Crystal  Symmetry  Case  Theory  Defect formation enthalpy ΔHf [eV]
CsYCdSe3  Cmcm  neutral Se vacancy, Se-rich  ML-r2SCAN+rVV10  2.8
rhombohedral KSb(PO4)2  No. 148  neutral O monovacancy (V_{O}), in the oxygen-rich limit  ML-r²SCAN  3.6
monoclinic Sr2Sn2N  No. 11  neutral Sr monovacancy (V_{Sr}), in the strontium-rich limit  ML-r²SCAN  3.3
C9H8N4  P42/n  neutral N vacancy, N-rich  ML-r2SCAN+rVV10  2.3